These calculated values have been blurred a little, so none is exact.

For Mg on Zn's site next to interstitial Zn in wurtzite ZnO (P63mc) (remark: Mg_Zn–Zn_i(+2) has rearranged away from the named sites), the E$_{bind}$ (energy cost of separating the pair) for E$_{F}$ at the CBM at the approximate DFT-HSE06 level of theory is -0.40 eV.
Going by approximate DFT-r2SCAN, the migration barrier in the (0 0 1) plane for migration of the zirconium interstitial in bulk 2H-MoS$_{2}$ (q=0) (remark: In r2SCAN a form with the displaced host atom further from the guest, or the host further rearranged, lies up to 0.3 eV below the lowest compact form) should be about 0.81 eV.
The E$_{bind}$ of the vacancy-impurity complex (attractive if > 0) obtained with approximate DFT-r2SCAN for the rhenium–vacancy pair moving on the platinum sublattice in fcc Pt is 0.21 eV.
Property: strongest segregation energy; system: Ni in Cu at 400 K; approximate DFT-r2SCAN value: about 0.21 eV.
Approximate r²SCAN (Ansatz, on a learned potential's structure, mesh ang: 32) | a (11-24) grain boundary in Ru with O in hole 2 | E$_{seg}$ per defect | -1.33 eV
Approximate r²SCAN (VASP, relaxed) puts the electron injection barrier shift for the C_Si defect coordinated to 2 Ge and 2 Si at site 1 in plane 2 of Si$_{0.5}$Ge$_{0.5}$/a-Ti$_{0.50}$(Si,Ge)0.50 junction sample 17 at about 0.2 eV.
Using approximate r²SCAN+rVV10 with HSE06 band edges, we find that the conduction band offset E$_{c}$(top layer) − E$_{c}$(bottom layer) for a Bi$_{2}$Te$_{3}$/In2Se3-oct van der Waals heterostructure is about 0.65 eV.
When VSi$_{2}$ deposited on AlAs (001) (remark: this method failed a lab check: a barrier's change between two contacts on one III–V crystal; this method failed a lab check: a barrier's change between two nitrides or other such compounds on Si or Ge) is treated with approximate r²SCAN with HSE06 band edges, the p-type Schottky barrier height is 1.64 eV.
Note on Im-3 IrAs$_{3}$ (100) grown on R-3m Ca$_{2}$PI (10-14): work per unit area to separate the interface into two free surfaces with approximate r²SCAN+rVV10 is 0.8 J m-2.
The short answer is that the approximate DFT-r2SCAN metastable (3−/2−) level relative to the valence band maximum for F on O's site next to a vacancy of Hf in HfSiO4 (I41/amd) is about 0.86 eV.
The approximate r²SCAN+rVV10 number for the reversible work per unit area to separate the interface into two free surfaces of Pt (111)/Nb$_{2}$O$_{5}$ (100) (remark: this method failed a lab check: a work of adhesion's change between two substrates) is about 1.2 J m-2.
Density functional theory with approximate DFT-r2SCAN puts the interface segregation energy with respect to a bulk-like site in Al$_{0.25}$Ga$_{0.75}$As for substitutional Mg on the Al or Ga site at the Al$_{0.25}$Ga$_{0.75}$As/GaAs(001) heterointerface (0.78×10¹⁴ per cm²) at -0.06 eV.
In this work, the E$_{seg}$ per defect for a Σ5(210) grain boundary in Ir with Si in hole 1 at the approximate HSE06 (Ansatz, on a learned potential's structure, mesh ang: 24) level is -1.1 eV.
For O$_{i}$-Pt$_{Si}$ in Si-I, the E$_{bind}$ (energy cost of separating the pair) for neutral defects expected from approximate DFT-HSE06 is about 0.61 eV.
Note on H$_{i}$-Mo$_{W}$ in tungstenite (WS$_{2}$) (P6$_{3}$/mmc, no. 194): E$_{bind}$ (energy cost of separating the pair) for neutral defects with approximate DFT-HSE06 is about -0.25 eV.
